Surrogate-model predictions

| formula | space group | system | theory | remark | result |
|---|---|---|---|---|---|
| 4H-SiC | - | Te on Si's site next to interstitial F | estimated HSE06 | shallow levels aren't counted | ε(+1/-1) − E_V 2.65 eV |
| zinc-blende SiGe | F-43m | Co on Ge's site next to vanadium (V, which isn't a vacancy) on Ge's site, an ordered alloy | ML-HSE06 | shallow levels aren't counted | (+1/0) CTL above the VBM 0.4 eV |
| HfO2 | Pca21 | O vacancy paired with Cu at an interstitial site at nearest-neighbour distance | surrogate HSE06 | shallow levels aren't counted | ε(-4/-5) above the valence band maximum 6.07 eV |
| monoclinic ZrO2 | P21/c | Hf_Zr-Cl_i pair | surrogate HSE06 | shallow levels aren't counted | thermodynamic charge transition level (+2/+1) from the valence band 0.51 eV |